Estimates, from a fitted model

Columns: ML-estimated ΔH_f [eV atom⁻¹]; ML-estimated volume per atom [Å³]; ML-estimated thermal conductivity [W/(cm K)]; ML-estimated bulk modulus [GPa]; ML-estimated Debye temperature [kelvins]
K3LuCl4O7 | -1.4 19.36 0.012 22 217
Cu2SiO4 | -1.8 10.56 0.054 100 479
BaTl2S4 | -0.9 27.7 0.0064 29 162
CdH2 [Ibam] | 0.18 12.55 0.033 27 239
Co2Al3 | -0.47 13.11 0.29 150 602
Ba2PHS5 | -1.4 24.5 0.010 31 220
FCl [Cmcm] | -0.50 20.1 0.018 7.8 168
Rh2CaMg | -0.37 17.74 0.65 100 306